Neural-network predictions for real and hypothetical materials:

Within ML-r²SCAN, intermetallic HfNb3Cr8 (No. 156) is found to have a density of 8.63 g/cm^3. Within ML-r²SCAN with HSE06 band edges, an As self-interstitial (As_i) in Al4HgAs4S (No. 160) (optimal growth conditions for forming the defect) (remark: further charges may be stable) is found to have a defect formation energy of the 0 charge state for EF at the valence band edge of 3.09 eV. Mg2HfPt2O6 (Pnma) was studied in ML-r²SCAN+U, where its Young modulus equals 168 GPa. Within ML-r²SCAN+rVV10, P6_3/mmc Tc(10-10) on top of R-3c GaBO3(10-11) is found to have an interface dipole potential step ΔV of -0.23 eV. W6Rh2SnAl3La6 (No. 143) was studied in ML-r²SCAN, where its imaginary part of the interband dielectric function at 0.5 eV equals 62. Within ML-r²SCAN+rVV10 with HSE06 band edges, a P4_2/mnm MgH2(100)/R-3m B6As(10-11) heterostructure is found to have a barrier height for electrons going from B6As to MgH2 of 0.14 eV. B2SbPPd2O10 (No. 84) was studied in ML-HSE, where its estimated minimum direct band gap equals 2.97 eV. Within ML-r²SCAN, ScNi2 (Fd-3m) is found to have a plasmonic quality factor −ε1/ε2 at 633 nm of 0.54.